Formula  Space group  Functional  Remark  Estimated bandgap energy [eV]
Na3YBi2Se6  C2/m  ML-r2SCAN+rVV10  -  2.21
La16Si23CO72  Cm  ML-r2SCAN meta-GGA  -  4.75
C4O2MnCl4  C2  ML-r2SCAN+rVV10  -  3.03
ErNaCs2I6  P3m1  ML-r2SCAN+rVV10  4f levels left out  3.61
hafnium nickel tin (HfNiSn)  F-43m  ML-r2SCANh  -  0.79
NbRbSe3  P212121  ML-r2SCAN+rVV10  -  0.69
IrZn3Ge2  P-4m2  ML-r2SCAN meta-GGA  -  0.00
Al2Cd3HgTi7B6N  P3m1  ML-r2SCAN meta-GGA  -  0.00
H2MgMo3O8  R3m  ML-r2SCAN meta-GGA  -  1.56
Ir8Ni16YDy7O48  R3  ML-r2SCAN+U  4f levels left out  0.06
BaLa8YMg2Ir22  P4/mmm  ML-r2SCAN+rVV10  -  0.00
Sn2Na3KTe8  P21/c  ML-r2SCAN meta-GGA  -  1.00
KCu2GeAu2Se6  C2  ML-r2SCAN+rVV10  -  0.00
PtNi2Mg8  C2/m  ML-r2SCAN meta-GGA  -  0.00
CuZn6LiTe2Se5  Pmm2  ML-r2SCAN meta-GGA  -  1.11
Sc3Sb4  P63/m  ML-r2SCAN+rVV10  -  0.00